This document contains no calculations or measurements, only machine-learned estimates of what each named method would give. Some random noise has been added.

For the pair binding energy for B at an interstitial site immediately neighbouring substitutional Ga on the Ge site in SiGe, ordered as zinc blende (the real alloy is random) (remark: all defects neutral), the surrogate HSE06 value is 1.4 eV.
The surrogate HSE06 functional places the interstitial trapping energy (energy before capture minus energy after, neutral charge states throughout) for the vacancy-centred In3V cluster in Ge (Fd-3m) with interstitial Mn attached at 2.2 eV.
Checked the surrogate HSE06 overall cluster binding energy (all species neutral, positive when more stable than the fully separated parts) for a single SnS3V defect in germanium and got 7.0 eV.
For reference, the surrogate HSE06 binding energy (separated minus paired, all defects neutral) for one Zn atom in place of a host Ge atom as a nearest neighbour of Se on the Ge sublattice in Ge is about 2.0 eV.
The entry for the dopant-decorated vacancy Ge2SV in silicon records the surrogate HSE06 total neutral-cluster binding energy as 4.14 eV.
Using surrogate HSE06, we find that the total binding energy (energy released on assembling the neutral cluster from isolated neutral defects) for a cluster of one C and one Be substituted next to a vacancy in Ge is about 0.9 eV.
Density functional theory with surrogate HSE06 puts the pairing energy (isolated neutral defects minus neutral pair, positive if bound) for P substituting for Si paired with Na occupying one Si site at nearest-neighbour distance in SiGe, ordered as zinc blende (the real alloy is random) at 0.7 eV.
The surrogate HSE06 prediction for the binding energy (drop in energy from two distant neutral defects to one neutral pair) of the nearest-neighbour configuration of a single Si vacancy and Sn on the Si sublattice in SiGe, ordered as zinc blende (the real alloy is random) is about 0.6 eV.
For the complex formed when an extra B atom between lattice sites joins a vacant site bordered by four In in substitutional positions in Si, the surrogate HSE06 interstitial detachment energy (cost of moving the added interstitial far from the cluster, all species neutral) is 1.7 eV.
The entry for an interstitial Pt atom immediately neighbouring substitutional C on the Ge site in germanium records the surrogate HSE06 binding energy (separated minus paired, all defects neutral) as 0.1 eV.
In surrogate HSE06, the pair stabilization energy (energy saved by combining two neutral defects into a neutral complex) associated with substitutional Zn and C at an interstitial site in adjacent positions in the Si (Fd-3m) lattice is 2.3 eV.
In the case of the complex formed when an interstitial B atom joins a dopant-vacancy complex of composition GaV in Ge, the incremental binding energy (separate cluster and interstitial minus the combined complex, all neutral) from surrogate HSE06 is 5.5 eV.
